SrGeAsF (P4/nmm, tetragonal) by ML-DFT-r2SCAN → elastic constant (C44) 28 GPa
GeF3 (C2/c, monoclinic) by ML-DFT-r2SCAN → elastic constant (C44) 20 GPa
C8H8ZnN3O3 (P-1, triclinic) by ML-r²SCAN+rVV10 → elastic constant (C44) 8 GPa
Mg5Ga5Ag4Au2 (P4/mmm, tetragonal) by ML-DFT-r2SCAN → elastic constant (C44) 30 GPa
Mg7Te (Cmcm, orthorhombic) by ML-DFT-r2SCAN → elastic constant (C44) 20 GPa
TiNb2Pt (P4mm, tetragonal) by ML-DFT-r2SCAN → elastic constant (C44) 70 GPa
Sr6FeMo2N12 (C2/m, monoclinic) by ML-r²SCAN+U → elastic constant (C44) 38 GPa
Sr2Rh7 (R-3m, rhombohedral) by ML-DFT-r2SCAN → elastic constant (C44) 47 GPa
Rb2Te2 (P-62m, hexagonal) by ML-r²SCAN+rVV10 and r²SCAN → elastic constant (C44) 7 GPa
CeCuS2 (P21/c, monoclinic) by ML-DFT-r2SCAN → elastic constant (C44) 42 GPa
AgPt5Se8 (F-43m) by ML-DFT-r2SCAN → elastic constant (C44) 23 GPa
RbV4O8 (Ia-3d) by ML-r²SCAN+U → elastic constant (C44) 64 GPa
oxygen (O) (P3221, trigonal) by ML-r²SCAN+rVV10 and r²SCAN → elastic constant (C44) 17 GPa
Zn3H9Al3NO14P3 (Cc, monoclinic) by ML-r²SCAN+rVV10 → elastic constant (C44) 31 GPa
Gd2YZnIr2 (Fm-3m, cubic) by ML-DFT-r2SCAN → elastic constant (C44) 37 GPa
YTa4NbNi2Rh4 (Cmc21) by ML-DFT-r2SCAN → elastic constant (C44) 60 GPa